Ni8ZnAs8 (No. 194)
functional: ML-DFT-r2SCAN
room-temperature resistivity: 34 micro-ohm cm

Cu(111)/polar orthorhombic hafnia-structured ZrO2(100) interface
functional: ML-r2SCAN+rVV10 with HSE06 band edges
n-SBH: 1.4 eV

VNbO4 (No. 20)
functional: ML-r2SCAN+U
bulk elastic modulus: 206 GPa

SnCs2SeS2 (No. 12)
functional: ML-r2SCAN+rVV10
estimated band gap: 2.5 eV

Cu3CsS2 (No. 164)
functional: ML-r2SCAN+rVV10
remark: without LO-TO splitting
highest-frequency Γ mode without LO–TO splitting: 420 cm^-1

amorphous Si-Sc-O-N (cation ratio Si:Sc = 85:15, N/(N+O) = 0.23)
functional: ML-DFT-r2SCAN
remark: a learned potential made the glass
energy of formation: -2.5 eV/atom

Ga0.9375Al0.0625Sb–AlAs0.875P0.125 heterointerface, coherently strained to (001)-oriented InP
functional: ML-HSE06 with spin–orbit coupling
remark: this method failed a lab check
valence-band edge of Al0.0625Ga0.9375Sb above that of AlP0.125As0.875: 1.3 eV

Tl2CO3 (C2/m)
functional: ML-DFT-r2SCAN
static dielectric constant: 17

Mg2AgF5 (No. 63)
functional: ML-DFT-r2SCAN
remark: without LO-TO splitting
highest-frequency Γ mode without LO–TO splitting: 530 cm^-1

V2O5 (No. 12), Si_V
functional: ML-r2SCAN+rVV10 with HSE06 band edges
remark: further charges may be stable
(0/-) level relative to the valence band maximum: 1.9 eV

TaYO4 (No. 13), Br_O, optimal growth conditions for forming the defect
functional: ML-r2SCAN with HSE06 band edges
remark: further charges may be stable
energy of defect formation with the Fermi level at the gap centre: 1.5 eV

MgGaGeN3 (Pna21), (010) surface
functional: ML-DFT-r2SCAN
ionization potential (IP): 5.4 eV

NaKTeF6 (No. 149), N_Te
functional: ML-DFT-HSE06
remark: further charges may be stable
(0/-) level relative to the valence band maximum: 2.2 eV

Cmcm ScGe(001) on P4/nmm NaMgAs(001)
functional: ML-r2SCAN+rVV10 with HSE06 band edges
remark: this method failed a lab check
n-SBH: 0.5 eV

amorphous Hf75Ti14Mg11 oxide
functional: ML-r2SCAN with HSE06's shift
remark: a learned potential made the glass; this method failed a lab check
estimated Tauc gap: 4.4 eV

β-Al0.25In0.25Ga1.5O3–β-Ga1.25Al0.75O3 heterointerface, coherently strained to (010)-oriented β-Ga2O3
functional: an ML model of a dielectric-dependent hybrid with spin–orbit coupling
remark: this method failed a lab check
valence-band edge of β-Al0.25In0.25Ga1.5O3 above that of β-Al0.75Ga1.25O3: 0.0 eV

Np3CeNa4S8 (No. 14), at a temperature of 300 K
functional: ML-DFT-r2SCAN
isotope-pure lattice thermal conductivity (LTC): 2.4 W/(m·K)

Ni(001)/SrF2(110) interface
functional: ML-r2SCAN+rVV10
remark: this method failed a lab check
separation work: 0.6 J m-2

CsS(011)/Ge(111) interface
functional: ML-r2SCAN+rVV10 with HSE06 band edges
valence-band edge of CsS above that of Ge: -1.1 eV

Re3Tl2Ba2Cl3O19 (No. 8)
functional: ML-r2SCAN, quasi-harmonic to first order
average linear CTE at 300 K (r2SCAN): 21 10⁻⁶/K

Au7Mn (No. 139), (109)-oriented surface
functional: ML-RPBE
hydrogen adsorption energy calculated with the RPBE functional: 0.2 eV

amorphous AlYScOx (Al:Y:Sc = 40:35:25)
functional: an ML model of a learned potential
mass density ρm: 4.0 g/cm3

Sn3MgCa2O9 (No. 143)
functional: ML-DFT-HSE06
formation energy: -2.2 eV/atom

Cr3La2O12 (No. 70), V_O, optimal growth conditions for forming the defect
functional: ML-r2SCAN with HSE06 band edges
remark: further charges may be stable
energy of defect formation with the Fermi level at the gap centre: 0.5 eV